Machine-learning estimates, not calculations

{"formula": "Cmce KO(010) on Cc Cu2SnS3(010)", "xc": "surrogate r²SCAN+rVV10", "ideal work of separation [J m⁻²]": 0.69}
{"formula": "Fm-3m RbI(110) on F-43m TiPtGe(110)", "xc": "surrogate r²SCAN+rVV10", "ideal work of separation [J m⁻²]": 0.73}
{"formula": "NaNO3(10-11)/BiNbO4(010) junction", "xc": "surrogate r²SCAN+rVV10", "ideal work of separation [J m⁻²]": 0.43}
{"formula": "Sm(0001)/ScPt(111) junction", "xc": "surrogate r²SCAN+rVV10", "ideal work of separation [J m⁻²]": 2.95}
{"formula": "PtSb(10-11)/TmIn3(100) junction", "xc": "surrogate r²SCAN+rVV10", "ideal work of separation [J m⁻²]": 2.47}
{"formula": "RuB2(100)/Ta4AlC3(0001) junction", "xc": "surrogate r²SCAN+rVV10", "ideal work of separation [J m⁻²]": 4.86}
{"formula": "Pnma SrGd2O4(001) on P-3m1 SrZn2P2(0001)", "xc": "surrogate r²SCAN+rVV10", "ideal work of separation [J m⁻²]": 0.82}
{"formula": "HfTe5(010)/TlBiS2(0001) junction", "xc": "surrogate r²SCAN+rVV10", "remark": "this method failed a lab check: work of separation", "ideal work of separation [J m⁻²]": 0.31}
{"formula": "InSb(100)/TbNiSb(110) junction", "xc": "surrogate r²SCAN+rVV10", "ideal work of separation [J m⁻²]": 1.29}
{"formula": "Pt2B(0001)/Ti5Si3(0001) junction", "xc": "surrogate r²SCAN+rVV10", "ideal work of separation [J m⁻²]": 3.76}
{"formula": "Si-terminated caesium chloride-type RuSi(111)/Be(0001) interface", "xc": "surrogate r²SCAN+rVV10", "remark": "this method has passed no lab check, and failed one on pairs that react", "ideal work of separation [J m⁻²]": 2.65}
{"formula": "Im-3m Nb(111) on P63/mmc Lu(0001)", "xc": "surrogate r²SCAN+rVV10", "ideal work of separation [J m⁻²]": 3.3}
{"formula": "ZnAs(100)/K2PtS2(001) junction", "xc": "surrogate r²SCAN+rVV10", "ideal work of separation [J m⁻²]": 0.37}
{"formula": "Ba2ZnAs2(010)/MgAl2C2(10-11) junction", "xc": "surrogate r²SCAN+rVV10", "ideal work of separation [J m⁻²]": 0.67}
{"formula": "ThCl4(100)/CaP(10-10) junction", "xc": "surrogate r²SCAN+rVV10", "ideal work of separation [J m⁻²]": 0.65}
{"formula": "Fd-3m NdMg2(111) on 4H SiC(0001)B", "xc": "surrogate r²SCAN+rVV10", "remark": "this method failed a lab check: work of separation", "ideal work of separation [J m⁻²]": 4.02}